largely disordered PtTl on amorphous HfO2; ML-r2SCAN (remark: a learned potential made the glass; this method failed a lab check); Φ_m,eff 4.41 eV
Mg2CoTa2O8 in No. 15; ML-r2SCAN, with HSE06's ε∞; ε(0) 14.5
Os(0001)/MgTiO3(10−14) (ilmenite structure) interface; ML-r2SCAN+rVV10 (remark: this method failed a lab check); interface separation energy 1.37 J/m^2
Ag in P63/mmc, dilute Ga solute; ML-r2SCAN; solution energy E_sol (elemental solute reference) -0.06 eV
Tl(0001)/Ti-ended CaTiO3(010) (orthorhombic perovskite structure) interface; ML-r2SCAN+rVV10 (remark: this method failed a lab check); interface separation energy 0.60 J/m^2
Na2NbVNi2O8 in No. 148; ML-r2SCAN; direction-averaged coefficient of linear thermal expansion (CLTE) at 300 K 13.8 ppm/°C
HfTiFe4 in P-3m1; ML-r2SCAN; plasma frequency 3.37 eV
Mg in Fm-3m, dilute Fe solute; ML-r2SCAN; solution energy E_sol (elemental solute reference) 1.00 eV
ScAuPt2 in No. 12, (110)-oriented surface; an ML model of the study of adsorption in HSE06 (starting from r2SCAN+rVV10's structures); S adsorption energy (HSE06) -1.54 eV
amorphous Bi–Ge–As–Se (20 at.% Bi, 7 at.% Ge, 5 at.% As and 68 at.% Se); ML-r2SCAN (remark: a learned potential made the glass); DC dielectric constant 17.5
ZrHf3C4 in No. 221; ML-r2SCAN; direction-averaged coefficient of linear thermal expansion (CLTE) at 300 K 5.6 ppm/°C
ScMg2SnN in No. 123; ML-HSE06; estimated electronic band gap 0.00 eV
crystalline Hf3WC4 on amorphous HfO2; ML-r2SCAN (remark: a learned potential made the glass); work of separation W_sep without relaxation 2.05 J/m^2
CaCu4O3 in No. 46; ML-r2SCANh (remark: without LO-TO splitting); highest phonon wavenumber at q = 0 (without LO–TO splitting) 643 cm-1
FeOF in No. 26, at 300 kelvin; ML-r2SCAN+U; isotopically pure lattice thermal conductivity 7.0 W m⁻¹ K⁻¹
F-43m InSb(110)/P6_3/mmc WSe2(0001) interface; ML-r2SCAN+rVV10 with HSE06 band edges; valence band offset (film relative to the substrate) 0.50 eV
CsRb7SiSn7O16 in P3; ML-HSE06; estimated electronic band gap 3.29 eV
RbHf2N3 in I4/mmm; ML-r2SCAN; ε(0) 20.4
Tl2Ca3I8 in No. 12; ML-r2SCAN+rVV10; hole mass 1.70 m₀
BaIn2O2 in No. 141, at 300 kelvin; ML-r2SCAN; isotopically pure lattice thermal conductivity 1.53 W m⁻¹ K⁻¹
interface of GaAs with GaP0.5625Sb0.4375, (001) orientation, at the in-plane lattice constant of Al0.0625Ga0.9375As; ML-HSE06 with spin–orbit coupling (remark: this method failed a lab check); valence band offset (first layer relative to the second layer) -0.33 eV
amorphous Y48Sr34Si18 oxide; ML-HSE06 (remark: a learned potential made the glass); estimated gap with tail states 4.81 eV
Tb2NiBi2Pt in F-43m, (311) surface; ML-r2SCAN (remark: 4f levels left out); valence band maximum below the vacuum level 3.66 eV
amorphous Ca0.6Al0.4O1.4 on monolayer WSe2; ML-r2SCAN with hybrid band edges (remark: a learned potential made the glass; this method failed a lab check); conduction band offset (insulator relative to the semiconductor) 2.66 eV
amorphous SnLaOx (Sn:La = 70:30); ML-r2SCAN+rVV10 (remark: a learned potential made the glass); ρ 6.42 g/cm3
SrMgF4 in No. 36, substitutional La impurity at the Sr site (La_{Sr}); ML-HSE06 (remark: further charges may be stable); (1+/0) level relative to the valence band maximum 8.33 eV
BeZn2Si3As6 in Pna21; ML-r2SCAN; estimated electronic band gap 1.43 eV
amorphous WSiAlTiOx (W:Si:Al:Ti = 72:13:8:7); ML-r2SCAN+rVV10 (remark: a learned potential made the glass); ρ 4.80 g/cm3
Ge/Sn0.75Ge0.25 on Ge(110); ML-HSE06 with spin–orbit coupling (remark: this method failed a lab check); valence band offset (first layer relative to the second layer) -0.58 eV
Zr3Zn15Fe3CoAu in No. 1; ML-r2SCAN; ħω_p (r²SCAN) 2.14 eV
TiAl(101) on PbO(001) (litharge structure); ML-r2SCAN+rVV10 (remark: this method failed a lab check); interface separation energy 0.65 J/m^2
Ba3Sm4O9 in No. 12; ML-r2SCAN; ε(0) 27.7